Surrogate-model predictions

ML-predicted r²SCAN+rVV10 run on cubic NbC(100)/delafossite PtCoO2(11-20) stack finished: separation work = 2.07 J m⁻²
ML-predicted r²SCAN+rVV10 run on orthorhombic Pd7Se4(110)/rhombohedral RbLaSe2(10-14) stack (remark: this method failed a lab check: work of separation) finished: separation work = 0.92 J m⁻²
ML-predicted r²SCAN+rVV10 run on tetragonal TaO2(100)/orthorhombic Ca2SiO4(100) stack (remark: this method failed a lab check: work of separation) finished: separation work = 1.58 J m⁻²
ML-predicted r²SCAN+rVV10 run on rhombohedral MoB2(01-12)/orthorhombic TlAgTe(101) stack (remark: this method failed a lab check: work of separation) finished: separation work = 1.39 J m⁻²
ML-predicted r²SCAN+rVV10 run on monoclinic MoO2(010)/fcc Al(111) stack finished: separation work = 2.58 J m⁻²
ML-predicted r²SCAN+rVV10 run on fcc Cu(110)/trigonal V6C5(0001) stack finished: separation work = 3.81 J m⁻²
ML-predicted r²SCAN+rVV10 run on cubic CoSi2(110)/hexagonal ZrNi3(0001) stack finished: separation work = 4.07 J m⁻²
ML-predicted r²SCAN+rVV10 run on monoclinic Ni3Sn4(20-1)/hexagonal WC(10-11) stack finished: separation work = 3.37 J m⁻²
ML-predicted r²SCAN+rVV10 run on TiSi2(010) [Cmcm]/CsCl-type TbZn(100) stack finished: separation work = 3.89 J m⁻²
ML-predicted r²SCAN+rVV10 run on Pm-3m TmIn3(110) on Pm-3m Sc3InN(100) finished: separation work = 2.08 J m⁻²
ML-predicted r²SCAN+rVV10 run on orthorhombic Rb2S3(100)/orthorhombic YF3(010) stack finished: separation work = 0.49 J m⁻²
ML-predicted r²SCAN+rVV10 run on cubic YZn(110)/tetragonal V3B2(100) stack finished: separation work = 3.37 J m⁻²
ML-predicted r²SCAN+rVV10 run on hexagonal Pd2Si(11-21)/cubic Ir(111) stack finished: separation work = 4.16 J m⁻²
ML-predicted r²SCAN+rVV10 run on rhombohedral LaCuO3(01-12)/hexagonal Pt2Ge(10-10) stack finished: separation work = 2.56 J m⁻²
ML-predicted r²SCAN+rVV10 run on P42/mnm ZnF2(110) on R-3m CuInO2(01-12) finished: separation work = 0.71 J m⁻²
ML-predicted r²SCAN+rVV10 run on P6/mmm YGa2(10-11) on Pnma Nb2C(100) finished: separation work = 2.83 J m⁻²